Q: What does ML-DFT (r2SCAN) give for the (100) facet of tetragonal BaSr11 intermetallic (space group P4/mmm)?
A: The surface energy is 0.36 J/m2.

Q: What does ML-DFT (r2SCAN) give for triclinic Tl2Se2O7 (1-21) (space group P1)?
A: The surface energy is 0.17 J/m2.